At the ML-hybrid DFT (HSE06) level, Sc3Hg3Pb3O10 (space group P6322) shows an estimated band gap of 0.04 eV.
According to ML-DFT (r2SCAN), Cu6Be2Mn3 (space group Ibam) has a formation energy of -0.04 eV/atom.